ML-r²SCAN+rVV10 gives KNa3Al4S6 (C2/m) an estimated band gap E$_{g}$ of 2.45 eV.

ML-r²SCAN+U gives As1 Mo15 S32 Y8 (C2) an estimated band gap E$_{g}$ of 0.79 eV.

ML-r²SCAN+rVV10 gives YSe2Br4 (P-1) an estimated band gap E$_{g}$ of 1.25 eV.

ML-r²SCAN+rVV10 predicts that Al6 O3 P2 Se9 Si3 (Cc) has an estimated band gap E$_{g}$ of 2.32 eV.

ML-r2SCAN predicts that Mn1 Pd5 (Cmmm) has an estimated band gap E$_{g}$ of 0.00 eV.

ML-r2SCAN gives Ag1 Al8 Cu9 Nb6 (C2/m) an estimated band gap E$_{g}$ of 0.00 eV.

ML-r2SCAN gives Co4 Ti1 (R$\bar{3}$m) an estimated band gap E$_{g}$ of 0.00 eV.

ML-r²SCAN+rVV10 gives C16H13FCl2O2 (P-1) an estimated band gap E$_{g}$ of 3.15 eV.

ML-r2SCAN predicts that Ca2 I1 Na1 O10 Si1 Sr2 (C2/m) has an estimated band gap E$_{g}$ of 3.36 eV.

ML-r²SCANh gives Sr4AcLaBeTe2S6 (P-1) an estimated band gap E$_{g}$ of 2.58 eV.

ML-r²SCAN+rVV10 gives Li1 S6 Tl2 U2 (R3) an estimated band gap E$_{g}$ of 0.41 eV.

ML-optB86b-vdW gives F23 Mo3 Rb1 S1 (I4mm) an estimated band gap E$_{g}$ of 2.94 eV.